In place of calculations or measurements, all entries below give a machine-learned model's estimate of what the named method would yield. Some random noise has been added.

Surrogate r2SCAN | an extra F atom between lattice sites at the interface that Si(001) forms with Mo (bcc) (remark: an idealized interface) | segregation energy | -1.1 eV
With exchange and correlation described by surrogate r2SCAN, the segregation energy per atom (most stable interface position minus a position inside the semiconductor) for the V3Pt (relaxed from COD 1538794)/Si(111) interface with Al at an interstitial site (remark: an idealized interface) is about -1.9 eV.
Modelling Nb3In on Si(111) with an extra Co atom between lattice sites at the interface (remark: an idealized interface) with surrogate r2SCAN, one finds that the solute segregation energy (energy with the dopant at its preferred interface site less that with it in the semiconductor) is -2.2 eV.
Result for Sb on a host lattice site at an interface site in the Hf5Ge3 (Mn5Si3 type)/Ge(111) stack (remark: an idealized interface), surrogate r2SCAN level, segregation energy (minimum dopant energy over interface sites minus its energy within the semiconductor): -1.16 eV.
With exchange and correlation described by surrogate r2SCAN, the interface segregation energy (lowest-energy interface site minus semiconductor bulk site) for the HfSn/Si(001) interface with Ge at a site normally held by Si (remark: an idealized interface) is 0.0 eV.
The value we adopt for the surrogate r2SCAN segregation energy (final minus initial energy as the dopant leaves the semiconductor interior for the best interface site) of one Cr atom in an interstitial position placed at the Cr-on-Si(111) interface (remark: an idealized interface) is about -2.95 eV.
The surrogate r2SCAN result for the segregation energy per atom (most stable interface position minus a position inside the semiconductor) of a substitutional Ge atom at the interface of Si(001) with an overlayer of amorphous Al0.6Nd0.4O1.5 (remark: an idealized interface; a learned potential made the glass) is -0.1 eV.
The surrogate r2SCAN prediction for the segregation energy (minimum dopant energy over interface sites minus its energy within the semiconductor) of the Hf3Si2/Si(111) heterointerface hosting substitutional Mg on the Si site (remark: an idealized interface) is -2.42 eV.
Result for substitutional B on the Si site at the interface that Si(110) forms with PdSi (remark: an idealized interface), surrogate r2SCAN level, segregation energy per dopant atom: -0.80 eV.
This section concerns In on the Si sublattice located at the SiGe(110)/RhSi boundary (remark: an idealized interface), whose segregation energy (dopant energy at the best interface site minus that inside the semiconductor) in surrogate r2SCAN is -1.2 eV.
For Pd at an interstitial site at the buried interface of MoSi2-covered Ge(111) (remark: an idealized interface), surrogate r2SCAN gives the minimum segregation energy (interface minus semiconductor interior, at the most favourable site) as about -1.74 eV.
